C12H8B2Br2O2 (#14) / ML-r²SCAN+rVV10 (remark: without LO-TO splitting) / highest Γ-point phonon frequency 3136 1/cm
CrHgO4 (#62) / ML-r²SCAN (remark: without LO-TO splitting) / highest Γ-point phonon frequency 968 1/cm
SnPtS4 (#10) / ML-r²SCAN+rVV10 (remark: without LO-TO splitting) / highest Γ-point phonon frequency 349 1/cm
Pt2NiMgO6 (#65) / ML-r²SCAN+U (remark: without LO-TO splitting) / highest Γ-point phonon frequency 735 1/cm
Co3Fe3Si2 (#160) / ML-r²SCAN (remark: without LO-TO splitting) / highest Γ-point phonon frequency 358 1/cm
BaGeIn8O12F6 (P2/m) / ML-HSE06 (remark: without LO-TO splitting) / highest Γ-point phonon frequency 742 1/cm
Ag2NbTa3Rb2O12 (#15) / ML-r²SCAN (remark: without LO-TO splitting) / highest Γ-point phonon frequency 917 1/cm
Mn5La10Ca3Ra2O30 (#14) / ML-r²SCAN (remark: without LO-TO splitting) / highest Γ-point phonon frequency 702 1/cm
CdDyLiTe3 (#63) / ML-r²SCAN+rVV10 (remark: without LO-TO splitting) / highest Γ-point phonon frequency 262 1/cm
PtCo6P4 (P-6m2) / ML-r²SCAN (remark: without LO-TO splitting) / highest Γ-point phonon frequency 455 1/cm
La4MnAgS6O10 (R3m) / ML-r²SCAN (remark: without LO-TO splitting) / highest Γ-point phonon frequency 818 1/cm
Tm3Ga16GePd8 (#123) / ML-r²SCAN (remark: without LO-TO splitting) / highest Γ-point phonon frequency 244 1/cm
CaSe (Pm-3m) / ML-r²SCAN+rVV10 (remark: without LO-TO splitting) / highest Γ-point phonon frequency 126 1/cm
CaIn2O4 (P21/c) / ML-r²SCAN (remark: without LO-TO splitting) / highest Γ-point phonon frequency 654 1/cm
Ga5C3N (#186) / ML-r²SCAN (remark: without LO-TO splitting) / highest Γ-point phonon frequency 820 1/cm
Zn3Th6Ge3C2N (#43) / ML-r²SCAN (remark: without LO-TO splitting) / highest Γ-point phonon frequency 590 1/cm